Values estimated by a neural network for real and hypothetical materials

Mg2FeC2N2 (space group Ibam) was studied in ML-DFT (r2SCAN), where its electron effective mass m* equals 1.34 m_e.